Machine-learning estimates, not calculations

{"formula": "cubic BAs", "sg": "F-43m", "case": "Se on As's site next to a vacancy of As", "xc": "surrogate HSE06", "defect-pair binding energy for Se_As(+1) + v_As(-1) → Se_As–v_As(0) [eV]": 0.97}
{"formula": "alpha-quartz SiO2", "case": "substitutional Te on the O sublattice beside As replacing a Si atom", "xc": "ML-estimated HSE06", "binding energy associated with As_Si(+1) + Te_O(+1) → As_Si–Te_O(+2) [eV]": -0.15}